Machine-learning estimates, not calculations

{"formula": "orthorhombic FeB(210) grown on trigonal Pr2O2S(01-11)", "xc": "estimated r2SCAN+rVV10", "remark": "this method failed a lab check: work of separation", "interfacial work of separation [J m⁻²]": 1.28}